| crystal | space group | system | functional | remark | result |
|---|---|---|---|---|---|
| (100) Tl$_2$Cd$_3$Te$_4$ surface | Pnma | from the bulk band edges | ML-r2SCAN+rVV10 | - | ionization energy 4.69 eV |
| SrBeO$_2$ | P2$_1$2$_1$2$_1$ | - | ML-DFT-r2SCAN | - | shear modulus G 51 GPa |
| FeIr/a-HfO$_2$ | - | - | ML-DFT-r2SCAN | a learned potential made the glass; this method failed a lab check | effective work function 4.54 eV |
| DyPS3 | Pna21 | - | ML-DFT-HSE06 | 4f levels left out | estimated E$_{gap}$ 2.01 eV |
| MgAg3 | P4/mmm | (111) surface | ML-DFT-r2SCAN | - | CO adsorption energy (r2SCAN) -0.41 eV |
| SrGaAlS$_4$ | P2$_1$ | - | ML-DFT-r2SCAN | - | formation energy -1.51 eV per atom |
| Ra$_2$CePtO$_6$ | P$\bar{3}$m1 | - | ML-r2SCAN+U | - | m$_e$* 29 m₀ |
| lead(111) contact to single-layer molybdenum ditelluride | - | - | ML-r2SCAN+rVV10 with HSE06 band edges | this method failed a lab check | n-type SBH 0.44 eV |
| Fm-3m LiF(100) on P63mc AlN(10-10) | - | - | ML-r2SCAN+rVV10 | this method failed a lab check | interfacial work of separation 1.00 J/m^2 |
| RbAgTe | P2$_1$3 | silver vacancy migration, ion charge: 3, path: the easiest | ML-HSE06 on a learned potential's paths | - | E$_{mig}$ 0.36 eV |
| titanium diantimonide/CdZnTe$_2$(001) Schottky junction | - | - | ML-r2SCAN with HSE06 band edges | this method failed a lab check | n-type SBH 0.71 eV |
| amorphous Ge12Sc13Te75 | - | - | ML-DFT-HSE06 | a learned potential made the glass | estimated bandgap energy with band tails omitted 1.39 eV |
| iridium oxide (110) contact to single-layer arsenene | - | - | ML-r2SCAN+rVV10 | - | ideal work of separation (unrelaxed) 2.10 J/m^2 |
| BaPb$_2$ | P$\bar{3}$m1 | - | ML-r2SCAN+rVV10 | - | formation energy -0.62 eV per atom |
| Ba$_2$MgS$_3$ | C2/c | - | ML-DFT-r2SCAN | - | α$_V$/3 at 300 K 15.6 10⁻⁶/K |
| NaTaP2Pb9O20 | Pbcm | - | ML-DFT-r2SCAN | - | hole eff. mass 3.6 m₀ |